Learned estimates of DFT results (not calculations)

amorphous Ir54Al35Sn11 oxide | ML-r2SCAN (remark: a learned potential made the glass) | static dielectric constant 12.3
glassy (SiO2)0.63(CaO)0.29(MgO)0.08 | ML-r2SCAN (remark: a learned potential made the glass) | static dielectric constant 7.02
amorphous Si85Ni15 oxide | ML-r2SCAN (remark: a learned potential made the glass) | static dielectric constant 4.26
glassy Si0.55B0.31Al0.14O1.358N0.278 | ML-r2SCAN (remark: a learned potential made the glass) | static dielectric constant 4.57
glassy (La2O3)0.45(Al2O3)0.29(Ta2O5)0.26 | ML-r2SCAN (remark: a learned potential made the glass) | static dielectric constant 18.8
amorphous Sn76Al18In6 oxide | ML-r2SCAN (remark: a learned potential made the glass) | static dielectric constant 13.9
glassy (WO3)0.656(SrO)0.302(K2O)0.026(P2O5)0.016 | ML-r2SCAN (remark: a learned potential made the glass) | static dielectric constant 9.7
amorphous Ge71Zn14Ga15 oxide | ML-r2SCAN (remark: a learned potential made the glass) | static dielectric constant 8.0
glassy (ZrO2)0.701(Nb2O5)0.299 | ML-r2SCAN (remark: a learned potential made the glass) | static dielectric constant 23.5
glassy (WO3)0.74(CaO)0.13(SiO2)0.13 | ML-r2SCAN (remark: a learned potential made the glass) | static dielectric constant 9.2
glassy (HfO2)0.677(SiO2)0.247(Ga2O3)0.048(La2O3)0.027 | ML-r2SCAN (remark: a learned potential made the glass) | static dielectric constant 14.2
glassy (TiO2)0.742(Bi2O3)0.258 | ML-r2SCAN (remark: a learned potential made the glass) | static dielectric constant 31.3
glassy N60Si40 (ρ = 2.714 g/cm³) | ML-r2SCAN (remark: a learned potential made the glass) | static dielectric constant 8.0
amorphous Sr63Y20H17 oxide | ML-r2SCAN (remark: a learned potential made the glass) | static dielectric constant 14.0
glassy Al0.37Hf0.32Zr0.31O0.726N0.726 | ML-r2SCAN (remark: a learned potential made the glass) | static dielectric constant 20.7
glassy (SnO2)0.732(SiO2)0.175(TeO2)0.062(La2O3)0.031 | ML-r2SCAN (remark: a learned potential made the glass) | static dielectric constant 13.4
amorphous Ta49Al40Si11 oxide | ML-r2SCAN (remark: a learned potential made the glass) | static dielectric constant 11.2
glassy Al0.36Si0.33Hf0.31O0.817N0.669 | ML-r2SCAN (remark: a learned potential made the glass) | static dielectric constant 12.4
glassy (SiO2)0.53(MgO)0.33(ZrO2)0.14 | ML-r2SCAN (remark: a learned potential made the glass) | static dielectric constant 7.8
glassy (SnO2)0.46(ZnO)0.42(WO3)0.12 | ML-r2SCAN (remark: a learned potential made the glass) | static dielectric constant 15.0
amorphous Na85Mo15 oxide | ML-r2SCAN (remark: a learned potential made the glass) | static dielectric constant 9.3
glassy (SiO2)0.745(ZrO2)0.133(HfO2)0.102(B2O3)0.02 | ML-r2SCAN (remark: a learned potential made the glass) | static dielectric constant 5.73
amorphous Ta49La22Nb21Si8 oxide | ML-r2SCAN (remark: a learned potential made the glass) | static dielectric constant 18.7
amorphous Si48Al47B5 oxynitride with 31% N | ML-r2SCAN (remark: a learned potential made the glass) | static dielectric constant 7.26
glassy (SnO2)0.515(HfO2)0.258(Ga2O3)0.117(Ta2O5)0.11 | ML-r2SCAN (remark: a learned potential made the glass) | static dielectric constant 15.4
glassy Zn44As30Se26 | ML-r2SCAN (remark: a learned potential made the glass) | static dielectric constant 14.3
glassy Zr0.88B0.06La0.06O1.137N0.535 | ML-r2SCAN (remark: a learned potential made the glass) | static dielectric constant 26.9
glassy In41Ge9Se50 | ML-r2SCAN (remark: a learned potential made the glass) | static dielectric constant 22.0
glassy (In2O3)0.291(SnO2)0.397(B2O3)0.128(TeO2)0.184 | ML-r2SCAN (remark: a learned potential made the glass) | static dielectric constant 14.1
glassy Te0.95Al0.05O0.343N1.088 | ML-r2SCAN (remark: a learned potential made the glass) | static dielectric constant 21.5
amorphous Si73Mg22Al5 oxide | ML-r2SCAN (remark: a learned potential made the glass) | static dielectric constant 5.17
SiO2-SrO-HfO2 glass (molar ratio 73:24:3) | ML-r2SCAN (remark: a learned potential made the glass) | static dielectric constant 6.62